Estimates for ideal, clean interfaces

SrMg<sub>2</sub>Sb<sub>2</sub> (0001) on cubic CuI (110) / ML-r2SCAN+rVV10 / work of separation: 0.5 J/m²
MgF<sub>2</sub> (100) on PbCl<sub>2</sub> (101) / ML-r2SCAN+rVV10 / work of separation: 0.4 J/m²
Ni<sub>3</sub>C (01-12) on InI (010) / ML-r2SCAN+rVV10 (remark: this method failed a lab check: work of separation) / work of separation: 2.1 J/m²
NdMg<sub>2</sub> (100) on SrTiN<sub>2</sub> (001) / ML-r2SCAN+rVV10 (remark: this method failed a lab check: work of separation) / work of separation: 1.3 J/m²
Cr<sub>3</sub>Si (100) on Co<sub>2</sub>Si (100) / ML-r2SCAN+rVV10 / work of separation: 5.1 J/m²
Ce(111) on ZrO2(110) (polar orthorhombic hafnia structure) / ML-r2SCAN+rVV10 (remark: this method failed a lab check: a work of adhesion's change between two substrates) / work of separation: 2.1 J/m²
ZnO (10−10) covered by RuAl (110) / ML-r2SCAN+rVV10 (remark: this method failed a lab check: a work of adhesion's change between two substrates) / work of separation: 1.9 J/m²
Fm-3m MgS(100) on R-3m B(10-11) / ML-r2SCAN+rVV10 / work of separation: 1.4 J/m²
RuO<sub>2</sub> (101) on La<sub>10</sub>Si<sub>8</sub>O<sub>3</sub> (10-10) / ML-r2SCAN+rVV10 / work of separation: 3 J/m²
PdSi (111) covered by Cr (110) / ML-r2SCAN+rVV10 (remark: this method has passed no lab check, and failed one on pairs that react) / work of separation: 3.6 J/m²
P6/mmm TaB2(10-11) on P42/mnm MgH2(100) / ML-r2SCAN+rVV10 (remark: this method failed a lab check: work of separation) / work of separation: 1.6 J/m²
Pt<sub>2</sub>Si (101) on Fe<sub>3</sub>Al<sub>2</sub>Si<sub>4</sub> (010) / ML-r2SCAN+rVV10 / work of separation: 2.9 J/m²
Fm-3m YP(100) on Fd-3m ZnGa2O4(100) / ML-r2SCAN+rVV10 (remark: this method failed a lab check: work of separation) / work of separation: 1.9 J/m²
Pm-3m YZn(111) on Cmcm HfSi2(010) / ML-r2SCAN+rVV10 / work of separation: 2.8 J/m²
NbGe<sub>2</sub> (0001) on Ag (100) / ML-r2SCAN+rVV10 / work of separation: 2.1 J/m²
PtF<sub>4</sub> (100) on Ge (100) / ML-r2SCAN+rVV10 / work of separation: 2.3 J/m²